compound, symmetry, theory, ionization energy [eV]
C4H4N4O(1 1 0) surface, #14, ML-r2SCAN+rVV10, 6.4
InGeTe3(2-1-12) surface, #162, ML-DFT (r2SCAN), 5.4